compound & method & remark & E$_{c}$ − E$_{F}$ at the interface [eV] \\
\hline
Im-3m Nb(100) on P4/nmm AgLaOSe(102) & ML-r²SCAN+rVV10 with HSE06 band edges & this method failed a lab check & 0.3 \\
TiSi(001) (Pnma)/GaSb(110) (F$\bar{4}$3m) stack & ML-r²SCAN+rVV10 with HSE06 band edges & this method failed a lab check & 0.4 \\
TmTl(100) (Pm$\bar{3}$m)/V$_{2}$Se$_{9}$(110) (C2/c) stack & ML-r²SCAN+rVV10 with HSE06 band edges & this method failed a lab check; 4f levels left out & 0.6 \\
I4/mcm W2B(101) on Pmn21 AgCd2GaS4(100) & ML-r²SCAN+rVV10 with HSE06 band edges & this method failed a lab check & 0.5 \\
Pm-3m NiAl(110) on Pna21 LiB3O5(100) & ML-r²SCAN+rVV10 with HSE06 band edges & this method failed a lab check & 3.1 \\
Pmmn Ag3Sn(001) on Imm2 SrSi6N8(010) & ML-r²SCAN+rVV10 with HSE06 band edges & this method failed a lab check & 2.7 \\
Cr(100) (Im$\bar{3}$m)/InGaN$_{2}$(010) (Pmc2$_{1}$) [wurtzite (10-10)] stack & ML-r²SCAN+rVV10 with HSE06 band edges & this method failed a lab check & -0.1 \\
IrO$_{2}$(100) (P4$_{2}$/mnm)/NiO(100) (Fm$\bar{3}$m) stack & ML-r²SCAN+rVV10 with HSE06 band edges & this method failed a lab check & 2.8 \\
ScSb(100) (Fm$\bar{3}$m)/MoS$_{2}$(0001) (R3m) stack & ML-r²SCAN+rVV10 with HSE06 band edges & this method failed a lab check & 0.3 \\
TiC(100) (Fm$\bar{3}$m)/PbS(100) (Fm$\bar{3}$m) stack & ML-r²SCAN+rVV10 with HSE06 band edges & this method failed a lab check & 0.1 \\
NbIn$_{3}$(112) (I4/mmm)/BN(110) (F$\bar{4}$3m) stack & ML-r²SCAN+rVV10 with HSE06 band edges & this method failed a lab check & 2.7 \\
Ru$_{5}$Si$_{3}$(010) (Pbam)/InSbS$_{3}$(001) (Pnma) stack & ML-r²SCAN+rVV10 with HSE06 band edges & this method failed a lab check & 0.5 \\
P63/mmc Pm(0001) on Fm-3m CdF2(110) & ML-r²SCAN+rVV10 with HSE06 band edges & this method failed a lab check; 4f levels left out & 0.0 \\
Mg(0001) (P6$_{3}$/mmc)/La$_{2}$O$_{2}$Se(01$\bar{1}$1) (P$\bar{3}$m1) stack & ML-r²SCAN+rVV10 with HSE06 band edges & this method failed a lab check & 0.9 \\
Pbcn V2C(110) on P-3m1 SrMg2N2(10-11) & ML-r²SCAN+rVV10 with HSE06 band edges & this method failed a lab check & 0.5 \\
W(110) (Im$\bar{3}$m)/ZrO$_{2}$(111) (Fm$\bar{3}$m) stack & ML-r²SCAN+rVV10 with HSE06 band edges & this method failed a lab check & 1.3 \\
Pm-3m LaPd3(100) on C2/c ZrMo2O8(001) & ML-r²SCAN+rVV10 with HSE06 band edges & this method failed a lab check & 0.4 \\
Au(110) (Fm$\bar{3}$m)/YP(110) (F$\bar{4}$3m) stack & ML-r²SCAN+rVV10 with HSE06 band edges & this method failed a lab check & 1.0 \\
Pm-3m VIr3(100) on Fd-3m CoCr2O4(110) & ML-r²SCAN+rVV10 with HSE06 band edges & this method failed a lab check & 1.9 \\
Ag(111) (Fm$\bar{3}$m)/InTaO$_{4}$(010) (P2/c) stack & ML-r²SCAN+rVV10 with HSE06 band edges & this method failed a lab check & 2.1 \\
Ni(111) (Fm$\bar{3}$m)/Ga$_{2}$AsP(100) (P$\bar{4}$m2) [zincblende (110)] stack & ML-r²SCAN+rVV10 with HSE06 band edges & this method failed a lab check & 0.9 \\
Co$_{2}$FeAl(100) (Fm$\bar{3}$m)/LaSeF(10$\bar{1}$0) (P6$_{3}$/mmc) stack & ML-r²SCAN+rVV10 with HSE06 band edges & this method failed a lab check & 0.5 \\
TiAl(001) (P4/mmm)/MgGeP$_{2}$(001) (I$\bar{4}$2d) stack & ML-r²SCAN+rVV10 with HSE06 band edges & this method failed a lab check & 1.1 \\
RhSi(110) (P2$_{1}$3)/InTaO$_{4}$(010) (P2/c) stack & ML-r²SCAN+rVV10 with HSE06 band edges & this method failed a lab check & 1.3 \\